V2CoIr9 in P4/mmm, no. 123; ML-r²SCAN; cohesive energy including spin-orbit coupling 6.31 eV atom⁻¹
LaY3ErSi4B3O20 in P1, no. 1, T = 300 K; ML-r²SCAN; anharmonic linewidth/frequency (heat-capacity-weighted, %) 1.67